A fitted model's guesses (not calculations).

| crystal | symmetry | method | r2SCAN gap with the coupling [eV] |
|---|---|---|---|
| Na$_2$Sc$_2$TiSe$_6$ | C2/m | ML-r2SCAN + spin-orbit coupling | 0.78 |
| Rb$_6$Sr$_4$InCl$_{15}$ | Pnnm | ML-r2SCAN + spin-orbit coupling | 4.04 |
| CsBe$_2$Br$_5$ | P1 | ML-r2SCAN + spin-orbit coupling | 5.45 |
| C$_5$H$_6$OCr | P2$_1$2$_1$2$_1$ | ML-r2SCAN + spin-orbit coupling | 2.53 |